Estimated by a model fitted to DFT

According to ML-estimated r2SCAN+rVV10, La2O2S(0001) [P-3m1] with a Tm(0001) [P6_3/mmc] overlayer (remark: this method failed a lab check: work of separation) has a work of separation of 1.76 J/m².
According to ML-estimated r2SCAN+rVV10, Y3Ge5(011) [Fdd2] with a ZrRh3(100) [Pm-3m] overlayer has a work of separation of 4.17 J/m².